Estimates from a network trained on simulations for possibly hypothetical materials:

BaGeO₃/LaScO₃ (substrate: BaTiO₃(001)) by an ML model of a dielectric-dependent hybrid + spin-orbit coupling (remark: this method failed a lab check) => ΔE_v (BaGeO₃ relative to LaScO₃) 0.02 eV
In₀.₈₁₂₅Ga₀.₁₈₇₅As₀.₃₇₅P₀.₆₂₅/In₀.₅Ga₀.₅As₀.₈₁₂₅P₀.₀₆₂₅Sb₀.₁₂₅ (substrate: InP(001)) by ML-HSE06 + spin-orbit coupling (remark: this method failed a lab check) => ΔE_c (In₀.₅Ga₀.₅As₀.₈₁₂₅P₀.₀₆₂₅Sb₀.₁₂₅ relative to In₀.₈₁₂₅Ga₀.₁₈₇₅As₀.₃₇₅P₀.₆₂₅) -0.12 eV